Machine-learning estimates, not calculations

Task: estimate the ML-predicted r2SCAN+rVV10 result for cubic V3Ge(110) on rhombohedral Bi(01-12).
Answer: work of separation per unit area 2.74 J m⁻²

Q: What does ML-predicted r2SCAN+rVV10 give for orthorhombic BaAg2(011) on orthorhombic Li3PO4(100) (remark: this method failed a lab check: work of separation)?
A: The work of separation per unit area is 0.57 J m⁻².

Q: What does ML-predicted r2SCAN+rVV10 give for Pm-3m SrMg(100) on R-3m NaN3(01-12) (remark: this method failed a lab check: work of separation)?
A: The work of separation per unit area is 0.57 J m⁻².

Q: What does ML-predicted r2SCAN+rVV10 give for Im-3m K(100) on Fm-3m Ag(111)?
A: The work of separation per unit area is 0.88 J m⁻².

Q: What does ML-predicted r2SCAN+rVV10 give for Fm-3m ThSe(100) on Fm-3m ScS(100)?
A: The work of separation per unit area is 0.46 J m⁻².

Q: What does ML-predicted r2SCAN+rVV10 give for Fd-3m LuIr2(100) on P-4m2 Si3Ge(112) [diamond structure (110)] (remark: this method failed a lab check: work of separation)?
A: The work of separation per unit area is 3.59 J m⁻².

Q: What does ML-predicted r2SCAN+rVV10 give for cubic CoSi(100) on cubic LaMg3(111)?
A: The work of separation per unit area is 2.74 J m⁻².

Q: What does ML-predicted r2SCAN+rVV10 give for Tl(0001)/TaC(110) (remark: this method has passed no lab check, and failed one on pairs that react)?
A: The interface separation energy is 1.93 J m⁻².

Task: estimate the ML-predicted r2SCAN+rVV10 result for rhombohedral CuInO2(11-20) on hexagonal SrAs(10-10).
Answer: work of separation per unit area 1.6 J m⁻²

Q: What does ML-predicted r2SCAN+rVV10 give for cubic Co2MnGa(110) on hexagonal Zr5Si3(10-10)?
A: The work of separation per unit area is 3.9 J m⁻².

Q: What does ML-predicted r2SCAN+rVV10 give for orthorhombic ZrSi2(021) on orthorhombic HfGe2(021)?
A: The work of separation per unit area is 3.03 J m⁻².

Q: What does ML-predicted r2SCAN+rVV10 give for tetragonal W5Si3(100) on cubic V(110)?
A: The work of separation per unit area is 3.88 J m⁻².

Task: estimate the ML-predicted r2SCAN+rVV10 result for P63/mmc NiSb(10-11) on Fm-3m NiO(100) (remark: this method failed a lab check: work of separation).
Answer: work of separation per unit area 1.49 J m⁻²

Q: What does ML-predicted r2SCAN+rVV10 give for trigonal SrZn2P2(0001) on trigonal MgBe2N2(0001)?
A: The work of separation per unit area is 0.61 J m⁻².

Q: What does ML-predicted r2SCAN+rVV10 give for cubic ZnGa2O4(110) on tetragonal SrS2(112)?
A: The work of separation per unit area is 1.05 J m⁻².

Q: What does ML-predicted r2SCAN+rVV10 give for orthorhombic SrSnO3(010) on rhombohedral Sr3V2O8(01-12)?
A: The work of separation per unit area is 1.19 J m⁻².